Approximate values: calculated results with some random noise added.

For the binding energy of the complex (positive if bound) for In$_{\mathrm{Hf}}^{-}$ + Sr$_{\mathrm{Hf}}^{+}$ -> (In$_{\mathrm{Hf}}$-Sr$_{\mathrm{Hf}}$)$^{0}$ for a complex of a substitutional In impurity at the Hf site and a substitutional Sr impurity at the Hf site in monoclinic hafnium oxide (P2$_1$/c) (remark: the host may rearrange around In_Hf–Sr_Hf(0); the host may rearrange around Sr_Hf(+1)), the approximate r²SCAN value is about 1.00 eV.
Approximate PBE0 | a complex of a substitutional Ga impurity at the Sn site and a substitutional Zn impurity at the Sn site in rutile tin dioxide (P4$_2$/mnm) | binding energy of the complex (positive if bound) for Ga$_{\mathrm{Sn}}^{-}$ + Zn$_{\mathrm{Sn}}^{-}$ -> (Ga$_{\mathrm{Sn}}$-Zn$_{\mathrm{Sn}}$)$^{2-}$ | -0.10 eV
The binding energy of the complex (positive if bound) for Fermi level at the valence band maximum for a complex of a substitutional Mg impurity at the Si site and a substitutional N impurity at the O site in alpha-quartz silica (P3$_2$21) (remark: Mg_Si–N_O can rearrange into a lower defect; the host may rearrange around Mg_Si(+1); a lower state of Mg_Si(+1) may be missing), according to approximate HSE06, is 4.7 eV.
For C on O's site next to Ge on In's site in bixbyite In2O3 (Ia-3) (remark: the host may rearrange around C_O–Ge_In(+5); C_O–Ge_In(+5) may not be converged; C_O(+6) may not be converged), approximate HSE06 gives the binding energy of the complex (positive if bound) for Fermi level in the middle of the gap as about -0.20 eV.
The approximate HSE06 prediction for the binding energy of the complex (positive if bound) for Fermi level at the host's own trapped hole's level of a complex of a substitutional Ge impurity at the Ga site and a Ga vacancy defect in β-gallium oxide (remark: the host may rearrange around Ge_Ga–v_Ga(+1); v_Ga(+2) can rearrange into a lower defect; the host may rearrange around v_Ga(+2); v_Ga can rearrange into a lower defect) is -1.67 eV.
The approximate HSE06 value of the binding energy of the complex (positive if bound) for Mg$_{\mathrm{In}}^{0}$ + Sn$_{\mathrm{In}}^{+}$ -> (Mg$_{\mathrm{In}}$-Sn$_{\mathrm{In}}$)$^{+}$ for Mg on In's site next to Sn on In's site in bixbyite In2O3 (Ia-3) is about 0.17 eV.
Here the binding energy of the complex (positive if bound) for Ga$_{\mathrm{As}}^{0}$ + Si$_{\mathrm{As}}^{-}$ -> (Ga$_{\mathrm{As}}$-Si$_{\mathrm{As}}$)$^{-}$ for Ga on As's site next to Si on As's site in zinc-blende GaAs (F-43m) is given by approximate HSE06 as 0.05 eV.
The approximate r²SCAN prediction for the binding energy of the complex (positive if bound) for Zn$_{\mathrm{Ga}}^{0}$ + Vac$_{\mathrm{Ga}}^{0}$ -> (Zn$_{\mathrm{Ga}}$-Vac$_{\mathrm{Ga}}$)$^{0}$ of a complex of a Zn-on-Ga antisite defect and a Ga vacancy defect in IGZO (P2/m, long-range-ordered alloy) (remark: the host may rearrange around Zn_Ga–v_Ga(0); the host may rearrange around v_Ga(0); v_Ga can rearrange into a lower defect) is about 0.7 eV.
We report the approximate HSE06 binding energy of the complex (positive if bound) for Al$_{\mathrm{Sn}}^{-}$ + Al$_{\mathrm{Sn}}^{-}$ -> (Al$_{\mathrm{Sn}}$-Al$_{\mathrm{Sn}}$)$^{2-}$ for a complex of a substitutional Al impurity at the Sn site and a substitutional Al impurity at the Sn site in cassiterite (tin dioxide) as about -0.6 eV.
Estimated binding energy of the complex (positive if bound) for In$_{\mathrm{Sn}}^{-}$ + Nb$_{\mathrm{Sn}}^{+}$ -> (In$_{\mathrm{Sn}}$-Nb$_{\mathrm{Sn}}$)$^{0}$ for a complex of a substitutional In impurity at the Sn site and a substitutional Nb impurity at the Sn site in rutile tin dioxide (approximate HSE06): about 1.0 eV.
The value we adopt for the approximate PBE0 binding energy of the complex (positive if bound) for Al$_{\mathrm{Ga}}^{0}$ + Vac$_{\mathrm{Ga}}^{3-}$ -> (Al$_{\mathrm{Ga}}$-Vac$_{\mathrm{Ga}}$)$^{3-}$ of a complex of a substitutional Al impurity at the Ga site and a Ga vacancy defect in β-gallium oxide (remark: Al_Ga–v_Ga can rearrange into a lower defect; v_Ga can rearrange into a lower defect) is -0.27 eV.
The approximate HSE06 value of the binding energy of the complex (positive if bound) for Fermi level at the conduction band minimum for O on C's site next to P on Si's site in 3C-SiC (F-43m) is 1.5 eV.
Next is a complex of a substitutional La impurity at the Hf site and a substitutional Ti impurity at the Hf site in HZO (Pc, long-range-ordered alloy), where approximate HSE06 puts the binding energy of the complex (positive if bound) for Fermi level at the conduction band minimum at -0.20 eV.
